Surrogate-model predictions

surrogate HSE06 predicts that the oxygen–gold complex (O_i–Au_Ge) in Ge-I (remark: shallow levels aren't counted) has a trap level Et − Ev (0/-1) of 0.23 eV.

surrogate HSE06 gives the complex formed by substitutional B on the Zn site and a H interstitial in ZnSe (remark: shallow levels aren't counted) a trap level Et − Ev (+2/0) of 1.04 eV.

ML-estimated HSE06 predicts that the yttrium–lutetium complex (Y_Hf–Lu_Hf) in ferroelectric orthorhombic HfO2 (remark: shallow levels aren't counted) has a trap level Et − Ev (+1/0) of 0.48 eV.

estimated HSE06 predicts that As on Sc's site next to As on Sc's site in cubic Sc2O3 (space group Ia-3) (remark: shallow levels aren't counted) has a trap level Et − Ev (0/-2) of 4.37 eV.

ML-HSE06 gives In on Zr's site next to Si on Zr's site in monoclinic ZrO2 (space group P21/c) (remark: shallow levels aren't counted) a trap level Et − Ev (0/-1) of 0.98 eV.

estimated HSE06 predicts that the tellurium–phosphorus complex (Te_O–P_O) in α-quartz SiO2 (space group P3221, trigonal) (remark: shallow levels aren't counted) has a trap level Et − Ev (+2/+1) of 1.54 eV.

surrogate HSE06 gives the nickel–nitrogen complex (Ni_i–N_O) in cubic MgO (space group Fm-3m, cubic) (remark: shallow levels aren't counted) a trap level Et − Ev (+2/+1) of 1.52 eV.

ML-estimated HSE06 gives the magnesium–germanium complex (Mg_C–Ge_C) in 4H-SiC (remark: shallow levels aren't counted) a trap level Et − Ev (-1/-2) of 2.25 eV.

surrogate HSE06 predicts that F on O's site next to interstitial Cu in alpha-Al2O3 (space group R-3c) (remark: shallow levels aren't counted) has a trap level Et − Ev (+2/0) of 6.23 eV.

ML-estimated HSE06 gives the vacancy–silver complex (V_N–Ag_Si) in orthorhombic Si2N2O (space group Cmc21, orthorhombic) (remark: shallow levels aren't counted) a trap level Et − Ev (-1/-2) of 2.82 eV.

estimated HSE06 gives Be on Ge's site next to F on O's site in rutile GeO2 (space group P42/mnm) (remark: shallow levels aren't counted) a trap level Et − Ev (0/-1) of 0.92 eV.

surrogate HSE06 predicts that Mo on W's site next to Re on W's site in 2H-WSe2 (space group P63/mmc) (remark: shallow levels aren't counted) has a trap level Et − Ev (0/-1) of 1.44 eV.

surrogate HSE06 gives Ga on O's site next to Si on Zr's site in HfZrO4 (space group Pc) (an ordered alloy) (remark: shallow levels aren't counted) a trap level Et − Ev (+1/0) of 3.25 eV.

ML-estimated HSE06 gives the iron–vacancy complex (Fe_i–V_Si) in Si-I (remark: shallow levels aren't counted) a trap level Et − Ev (0/-1) of 0.81 eV.

ML-predicted HSE06 gives Cd on Sn's site next to Cl on O's site in rutile SnO2 (space group P42/mnm) (remark: shallow levels aren't counted) a trap level Et − Ev (+1/0) of 0.57 eV.

estimated HSE06 gives the copper–tin complex (Cu_i–Sn_Ga) in beta-Ga2O3 (space group C2/m, monoclinic) (remark: shallow levels aren't counted) a trap level Et − Ev (+2/0) of 3.58 eV.